Task: estimate the ML-r2SCAN+rVV10 result for Mg4Cd3GeSe8 [P-6].
Answer: mean electron mass 0.31 m_e

Q: What does ML-r²SCAN give for Be7Zr11C4N14 [Pmc21]?
A: The mean electron mass is 0.56 m_e.

Q: What does ML-r2SCAN+U give for TiTlVFe4F20 [C2/c]?
A: The mean electron mass is 19.2 m_e.

Task: estimate the ML-r2SCAN+rVV10 result for LiAlCd11Te5S8 [P21/c].
Answer: mean electron mass 0.185 m_e

Q: What does ML-r2SCAN+U give for LiFeSb3O9 [P212121]?
A: The mean electron mass is 0.35 m_e.

Task: estimate the ML-r²SCAN result for CaCuCrS3 [P21/m].
Answer: mean electron mass 2.30 m_e

Task: estimate the ML-r2SCAN+rVV10 result for K4Na2Se3N6 [P-1].
Answer: mean electron mass 1.21 m_e

Task: estimate the ML-r2SCAN+rVV10 result for Ba4PCl5 [Immm].
Answer: mean electron mass 0.60 m_e

Task: estimate the ML-r2SCAN+rVV10 result for TcGa2Sn [P21/c].
Answer: mean electron mass 0.80 m_e

Q: What does ML-r²SCAN give for Ho2CuB4O10 [P21/c]?
A: The mean electron mass is 16.3 m_e.

Task: estimate the ML-r²SCAN result for Mn5V12Ge8O25 [I212121].
Answer: mean electron mass 1.48 m_e

Task: estimate the ML-r2SCAN+U result for Co2TeO6 [Pbcm].
Answer: mean electron mass 1.72 m_e